Rough figures, taken from calculations and perturbed at random

When a Zr–Zr defect pair (Zr_{Hf}–Zr_{Hf}) in monoclinic HfO2 is calculated with approximate DFT-HSE06, the acceptor ionization energy (0/−) is 5.39 eV.